Estimated by a model fitted to DFT

1. 3C-SiC (space group F-43m), vanadium (V, which isn't a vacancy) on Si's site next to interstitial H: ML-estimated hybrid DFT (HSE06) (remark: shallow levels aren't counted) acceptor level (-/0) above E$_v$ 2.21 eV